Machine-learning estimates, not calculations

surrogate HSE06 gives Mn(Ga) diffusing via V(Ga) carrying total charge -4 in GaN (wurtzite) an activation energy for migration of 2.19 eV. ML-HSE06 predicts that P on Si's site next to Sb on Si's site in 3C-SiC (F-43m) has a binding energy of the neutral pair of -0.44 eV. surrogate HSE06 gives In on Hf's site next to La on Si's site in HfSiO4 (I41/amd) a neutral complex dissociation energy of 1.3 eV. ML-HSE06 gives substitutional Zn on the Zr sublattice beside substitutional C on the O sublattice in monoclinic ZrO2 (remark: shallow levels aren't counted) a 0/-4 transition level relative to the CBM (downward) of 1.52 eV. surrogate HSE06 gives the interstitial F atom with charge -1 in TiO2 (rutile) an energy barrier for diffusion (excluding formation) of 0.46 eV. surrogate HSE06 predicts that W_i in charge state +4 in YF3 (orthorhombic) has a migration barrier of 2.28 eV. surrogate HSE06 gives substitutional Sc on the Al sublattice paired with an extra, interstitial Cl atom in wurtzite AlN (P63mc) a binding energy when E_F lies at the valence band's top of 0.43 eV. ML-predicted HSE06 gives interstitial C next to a Na atom at an interstitial site in diamond cubic Si a binding energy (positive if they attract) (between neutral defects) of 1.2 eV. surrogate r2SCAN gives Sb(i) carrying total charge -1 in ZrSiO4 (I41/amd) (zircon-type) a migration barrier of 0.5 eV. ML-predicted HSE06 gives Mg on the B sublattice with K substituting for B as its nearest neighbour in zinc-blende BAs (remark: shallow levels aren't counted) a thermodynamic 0/-1 level above the valence band of 0.29 eV. ML-predicted r2SCAN predicts that the -2 state of Sn on Mg moving with a neighbouring V_Mg in MgO (Fm-3m) (rock-salt) has an activation energy for migration of 2.43 eV. ML-predicted HSE06 predicts that the Hf vacancy directly beside a single Be atom replacing Zr in HfZrO4 (Pc) (an ordered alloy) has a binding energy (positive if they attract) (Be_Zr(-1) + v_Hf(0) → Be_Zr–v_Hf(-1)) of 1.39 eV. ML-HSE06 predicts that a complex of a single Fe interstitial and a single F atom replacing Sb at nearest-neighbour separation in zinc-blende GaSb (F-43m) has a binding energy (positive if they attract) (Fermi level at the conduction band's bottom) of 0.79 eV. surrogate HSE06 predicts that Al on Ge's site next to Fe on Ge's site in hexagonal GeO2 (remark: shallow levels aren't counted) has a charge transition level (+1/0) below the conduction band minimum of 4.5 eV. ML-estimated r2SCAN predicts that interstitial S in the -2 charge state in ZnO (wurtzite) has a diffusion barrier of 1.03 eV. ML-estimated HSE06 gives mobile interstitial Fe [+1] in LiTaO3 (rhombohedral) a migration enthalpy of 1.55 eV.